CoAl(110) on LiTaO3(11−20) (lithium niobate structure) was studied in ML-r2SCAN+rVV10 (remark: this method failed a lab check), where its work of separation equals 1.56 J/m².

Mo-terminated molybdenum diboride (0001) with a rhodium(001) overlayer was studied in ML-r2SCAN+rVV10 (remark: this method failed a lab check), where its work of separation equals 5.96 J/m².

magnesium silicon nitride (100) with an aluminum(111) overlayer was studied in ML-r2SCAN+rVV10 (remark: this method failed a lab check), where its work of separation equals 1.96 J/m².

Within ML-r2SCAN+rVV10, iridium monosilicide (010) with a titanium nitride (001) overlayer (remark: this method failed a lab check) is found to have a work of separation of 2.14 J/m².

Within ML-r2SCAN+rVV10, zinc oxide (11−20) with a zinc(0001) overlayer (remark: this method failed a lab check) is found to have a work of separation of 0.95 J/m².

ruthenium monosilicide (110) with a nickel(111) overlayer was studied in ML-r2SCAN+rVV10 (remark: this method failed a lab check), where its work of separation equals 4.22 J/m².

Within ML-r2SCAN+rVV10, baddeleyite-type zirconia(−111) with a zirconium(0001) overlayer (remark: this method failed a lab check) is found to have a work of separation of 2.34 J/m².

K(110) on SiO2(110) (rutile structure) was studied in ML-r2SCAN+rVV10 (remark: this method failed a lab check), where its work of separation equals 1.00 J/m².

Na(110) on In2O3(11−20) (corundum structure) was studied in ML-r2SCAN+rVV10 (remark: this method failed a lab check), where its work of separation equals 1.55 J/m².

Within ML-r2SCAN+rVV10, W-terminated tungsten carbide (0001) with a lead(001) overlayer (remark: this method failed a lab check) is found to have a work of separation of 2.26 J/m².

lanthanum indate (010) with a gold(111) overlayer was studied in ML-r2SCAN+rVV10 (remark: this method failed a lab check), where its work of separation equals 1.47 J/m².

potassium bromide (001) with an iron(110) overlayer was studied in ML-r2SCAN+rVV10 (remark: this method failed a lab check), where its work of separation equals 0.50 J/m².

tantalum monoboride (101) with a palladium(111) overlayer was studied in ML-r2SCAN+rVV10 (remark: this method failed a lab check), where its work of separation equals 4.45 J/m².

aluminum fluoride (10−10) with a CuPd(110) overlayer was studied in ML-r2SCAN+rVV10 (remark: this method failed a lab check), where its work of separation equals 0.25 J/m².

Within ML-r2SCAN+rVV10, yttrium orthovanadate (100) with a thallium(0001) overlayer (remark: this method failed a lab check) is found to have a work of separation of 0.45 J/m².

Within ML-r2SCAN+rVV10, Sc(0001) on B-ended ScB2(11−21) (aluminium diboride structure) (remark: this method failed a lab check) is found to have a work of separation of 4.77 J/m².